ML-r2SCAN gives MgAg$_{2}$Ge (#123) an estimated electronic band gap of 0.00 eV. ML-HSE06 predicts that Tl2Cu2ZrSe4 (C2/m) has an estimated electronic band gap of 0.69 eV. ML-r²SCAN with HSE06's shift predicts that a-Hf$_{0.57}$Al$_{0.24}$Ta$_{0.19}$O$_{1.975}$ (remark: a learned potential made the glass; this method failed a lab check) has an estimated Tauc band gap of 5.03 eV. ML-r²SCAN+rVV10 predicts that a-Al$_{0.97}$Y$_{0.03}$O$_{1.5}$ (remark: a learned potential made the glass) has an E$_{form}$ of -3.25 eV per atom. ML-r²SCAN+rVV10 predicts that amorphous Si74Pd20Zr3Ti3 oxide (remark: a learned potential made the glass) has a Young modulus of 63 GPa. ML-r²SCAN+rVV10 predicts that Cs2RbK2CuSb2 (R-3m) has an average electron effective mass of 0.247 m0. ML-RPBE predicts that Sr$_{3}$La$_{2}$Pb$_{3}$(11$\bar{2}$4) (#193) has an E$_{ads}$(H) from RPBE of -0.66 eV. ML-HSE06 on a learned potential's paths predicts that Ba vacancy hopping in Ba$_{2}$CuSe$_{3}$ (#71) (ion charge: 2, path: the easiest) has a barrier height for migration of 0.99 eV. ML-r2SCAN predicts that CaAuZn$_{3}$ (#63) has an intrinsic resistivity at 300 K of 19.2 uOhm cm. ML-r2SCAN predicts that Zr$_{5}$CuRa$_{3}$(11$\bar{2}$2) (#193) has a surface energy σ of 0.61 J/m². ML-r2SCAN predicts that the (20-1) surface of NiOsO4 (C2/m) has a r2SCAN-calculated oxygen adsorption energy ΔE_O of 2.86 eV. ML-r2SCAN predicts that Ra3Cr3Te4O8 (P21) has an average electron effective mass of 5.4 m0. ML-r²SCAN and r²SCAN+rVV10 gives Sn2Se3 (Pnma) an electronic part of the relative permittivity (ε$_{el}$) of 11.5. ML-r2SCAN predicts that ordered Ba$_{1.2}$Sr$_{0.8}$AgAu$_{2}$ (#139) has a Drude plasma frequency of 3.08 eV. ML-r²SCAN with HSE06 band edges gives Sc at the Mg position in MgAl$_{2}$SiN$_{4}$ (#121) (optimal growth conditions for forming the defect) (remark: further charges may be stable) a formation energy (E$_{F}$ = E$_{g}$/2) of 0.02 eV. ML-r2SCAN gives La$_{2}$Ru$_{2}$CPb$_{2}$ (#12) a B$_{0}$ of 74 GPa.